orthorhombic ordered Ca<sub>0.5</sub>Ba<sub>0.5</sub>Mg (Cmcm, #63) by ML-r²SCAN → reflectance R(λ<sub>dip</sub>) 56.3 %
Ca3PtSn3Bi2 (Cmmm) by ML-r²SCAN+rVV10 → reflectance R(λ<sub>dip</sub>) 47.7 %
CaNiCuGa2 (I-4m2) by ML-r²SCAN → reflectance R(λ<sub>dip</sub>) 52.7 %
monoclinic Cu<sub>2</sub>Zn<sub>6</sub>Y<sub>3</sub>La<sub>3</sub> (C2/m, #12) by ML-r²SCAN → reflectance R(λ<sub>dip</sub>) 53.2 %
tetragonal CuNi<sub>3</sub>Ca<sub>2</sub>As<sub>4</sub> (P-4m2, #115) by ML-r²SCAN → reflectance R(λ<sub>dip</sub>) 27.0 %
ZrCo5Zn7 (Imm2) by ML-r²SCAN → reflectance R(λ<sub>dip</sub>) 51.1 %
orthorhombic AlCu<sub>2</sub>Tm<sub>6</sub> (Immm, #71) by ML-r²SCAN+rVV10 → reflectance R(λ<sub>dip</sub>) 49.7 %
hexagonal Mg<sub>3</sub>Zr<sub>5</sub>Se (P6<sub>3</sub>/mcm, #193) by ML-r²SCAN → reflectance R(λ<sub>dip</sub>) 48.6 %
Zr3Ru2Rh (Cm) by ML-r²SCAN → reflectance R(λ<sub>dip</sub>) 49.2 %
trigonal Ga<sub>4</sub>Zn<sub>6</sub>Y<sub>3</sub>LaSi<sub>2</sub> (P-3m1, #164) by ML-r²SCAN → reflectance R(λ<sub>dip</sub>) 52.0 %
shandite-type Tl<sub>2</sub>Rh<sub>3</sub>S<sub>2</sub> by ML-r²SCAN → reflectance R(λ<sub>dip</sub>) 37.0 %
La3Mn3Bi4 (I-43d) by ML-r²SCAN → reflectance R(λ<sub>dip</sub>) 39.7 %
hexagonal Ru<sub>3</sub>Au<sub>2</sub>RhLa<sub>3</sub> (P-62m, #189) by ML-r²SCAN → reflectance R(λ<sub>dip</sub>) 50.9 %
tetragonal Au<sub>6</sub>Ru<sub>8</sub>Pd<sub>6</sub>Cu<sub>3</sub>Ba<sub>16</sub> (P4mm, #99) by ML-r²SCAN → reflectance R(λ<sub>dip</sub>) 41.2 %
trigonal InNi<sub>3</sub>Zr<sub>2</sub> (P-3m1, #164) by ML-r²SCAN → reflectance R(λ<sub>dip</sub>) 41.8 %
orthorhombic Cu<sub>4</sub>Ga<sub>2</sub>Cd<sub>2</sub>Al<sub>3</sub>La (Cmcm, #63) by ML-r²SCAN → reflectance R(λ<sub>dip</sub>) 60.1 %